Surrogate-model predictions

4H-silicon carbide (P63mc), Ge_{Si}-H_{i} associate / ML-HSE / pairing energy (> 0 is attractive) for Ge_{Si}× + H_{i}• → (Ge_{Si}–H_{i})• 0.14 eV
monoclinic HfO2 (P21/c), Ta on Hf's site next to interstitial Fe / ML-estimated HSE / pairing energy (> 0 is attractive) for Fermi level at the host's own trapped hole's level -1.26 eV
beta-Ga2O3 (C2/m), N on O's site next to interstitial Na / estimated HSE / pairing energy (> 0 is attractive) for EF at the CBM 0.54 eV
hexagonal gallium nitride, C_{N}-Hf_{Ga} associate / surrogate HSE / pairing energy (> 0 is attractive) for C_{N}× + Hf_{Ga}• → (C_{N}–Hf_{Ga})• 0.03 eV
bixbyite indium(III) oxide, S_{O}-W_{In} associate / ML-HSE / pairing energy (> 0 is attractive) for S_{O}•••• + W_{In}••• → (S_{O}–W_{In})••••••• -3.09 eV
monoclinic zirconium dioxide (P21/c), P_{Zr}-Ti_{Zr} associate / ML-predicted HSE / pairing energy (> 0 is attractive) for P_{Zr}• + Ti_{Zr}′ → (P_{Zr}–Ti_{Zr})× 0.51 eV
zinc-blende GaSb (F-43m), Be on Ga's site next to Mn on Ga's site / ML-estimated HSE / pairing energy (> 0 is attractive) for Be_{Ga}′ + Mn_{Ga}′ → (Be_{Ga}–Mn_{Ga})′′ -0.19 eV
α-Al2O3 (R-3c), Li on Al's site next to Mg on Al's site / ML-estimated HSE / pairing energy (> 0 is attractive) for Li_{Al}• + Mg_{Al}× → (Li_{Al}–Mg_{Al})• 0.74 eV